None of the values below was calculated or measured; each is a machine-learned estimate of what the named method would yield. Some random noise has been added.

The ML-estimated r2SCAN meta-GGA relaxed film-substrate work of separation for the Cu(111)/β-gallia-structured Ga<sub>2</sub>O<sub>3</sub>(100) interface with 9.5 B atoms per square nanometre (remark: not checked against measurements) is 0.8 J/m2.
Going by ML-estimated HSE06 hybrid DFT, the binding energy of the complex (neutral defects, energy cost of separating the pair) for a silver–hydrogen defect pair (Ag_i–H_Ge) in diamond-cubic germanium (Fd-3m, #227) should be 2.5 eV.
What does ML-estimated r2SCAN meta-GGA give for the bulk-to-interface segregation energy of an interface between FeCo<sub>2</sub>Si and Si(110) containing interstitial Al (remark: an idealized interface)? -4.0 eV.
The ML-estimated r2SCAN meta-GGA data give the relaxed separation work (lower of the values for leaving the impurity on the film or on the substrate) for PtCoO<sub>2</sub>(01-12) covered first with 11.6 atoms of O per square nanometre and then with CuPd(110) (remark: not checked against measurements) as 1.3 J/m2.
Turning to the Cu(001)/V<sub>2</sub>C(111) interface with F at a coverage of 1/4 ML (remark: this method has passed no lab check, and failed one on pairs that react), the ML-estimated r2SCAN+rVV10 work of separation (relaxed separated slabs minus the joined interface, per unit area, with the impurity on its preferred side) amounts to about 1.4 J/m2.
According to ML-estimated r2SCAN+rVV10, the relaxed work of separation (impurity left on the energetically preferred surface) for Ir(111) in contact with Na<sub>2</sub>O(111) across an interface containing 13.5 atoms of P per square nanometre (remark: this method failed a lab check: a work of adhesion's change between two substrates) equals 0.81 J/m2.
At the ML-estimated HSE06 hybrid DFT level, the trapping energy (energy released when the neutral cluster binds one more neutral interstitial) for the defect in diamond cubic silicon (Fd-3m) made by adding the Hf_i defect to a vacant site bordered by three N in substitutional positions is about 2.2 eV.
Here the binding energy of the complex (neutral pair from neutral constituents, positive means attraction) for the complex formed by Si-site Re and Si-site Ru in zinc-blende Si0.5Ge0.5 (F-43m, ordered mixed crystal) is given by ML-estimated HSE06 hybrid DFT as 0.2 eV.
Within the ML-estimated r2SCAN+rVV10 approximation, the relaxed work of adhesion for LaGaO<sub>3</sub>(120) coated with Sn(100), with C at an areal density of 4.1 nm^-2 at the boundary (remark: this method failed a lab check: a work of adhesion's change between two substrates) takes the value 0.47 J/m2.
The neutral-state binding energy obtained with ML-estimated HSE06 hybrid DFT for a pair of adjacent defects in single-layer WSe<sub>2</sub> comprising one Nb atom adsorbed on the sheet and substitutional O on the Se site is about 0.5 eV.
